Estimated by a model fitted to DFT

When Ru7B3(0001) grown on Ga(001) is calculated with surrogate r2SCAN+rVV10, the ideal work of separation is 4.04 J/m2.